Estimated by a model fitted to DFT

Calculations on the orthorhombic FeAl₆(100)/tetragonal In(001) interface with ML-predicted r2SCAN+rVV10 yield a work of separation (WoS) of 1.29 J m⁻².

With ML-predicted r2SCAN+rVV10, we obtain for the orthorhombic BaPbO₃(001)/cubic MgRh₂O₄(110) interface a work of separation (WoS) of 2.71 J m⁻².